Estimated by a model fitted to DFT

formula	functional	remark	result
Pnnm PtGe2(110) on Pm-3m YbHg(110)	ML-r²SCAN+rVV10	-	interface separation energy 2 J m⁻²
tetragonal Sr3Ti2O7(001) on scheelite-type CaZnF4(001)	ML-r²SCAN+rVV10	-	interface separation energy 1 J m⁻²
Fm-3m Pt(110) on Fm-3m LaSe(100)	ML-r²SCAN+rVV10	-	interface separation energy 3.1 J m⁻²
δ-NbN(100) on hexagonal VB2(10-12)	ML-r²SCAN+rVV10	-	interface separation energy 4.4 J m⁻²
tetragonal CuAu(101) on α-V3S(101)	ML-r²SCAN+rVV10	-	interface separation energy 2.8 J m⁻²
Pm-3m SrTl(111) on R-3c Ga2O3(0001)	ML-r²SCAN+rVV10	this method failed a lab check: work of separation	interface separation energy 1.8 J m⁻²
Pn-3m SiC2N4(110) on Cmc21 ZrGeTe4(010)	ML-r²SCAN+rVV10	-	interface separation energy 0.1 J m⁻²
trigonal Li2CeP2(0001) on orthorhombic Si2N2O(100)	ML-r²SCAN+rVV10	-	interface separation energy 1.8 J m⁻²
orthorhombic PdSi(011) on bcc Mo(110)	ML-r²SCAN+rVV10	-	interface separation energy 3.8 J m⁻²
fcc Co(100) on trigonal Co2AlSi2(01-11)	ML-r²SCAN+rVV10	-	interface separation energy 3.6 J m⁻²
cubic Mo3Si(100) on rhombohedral Al2O3(01-12)	ML-r²SCAN+rVV10	this method failed a lab check: work of separation	interface separation energy 1.9 J m⁻²
B2 VTc(111) on tetragonal TaO2(100)	ML-r²SCAN+rVV10	-	interface separation energy 2.6 J m⁻²
marcasite-type CuSe2(010) on tetragonal Ti3Ge(110)	ML-r²SCAN+rVV10	-	interface separation energy 3.1 J m⁻²
CuAu(101) on TiSi(001) (FeB structure)	ML-r²SCAN+rVV10	this method has passed no lab check, and failed one on pairs that react	work of interfacial separation per unit area 2.8 J m⁻²
I4/mmm WSi2(110) on P-421m BaTe3(100)	ML-r²SCAN+rVV10	this method failed a lab check: work of separation	interface separation energy 1.4 J m⁻²
α-Ti3SiC2(0001) on orthorhombic ScSi(001)	ML-r²SCAN+rVV10	-	interface separation energy 3.1 J m⁻²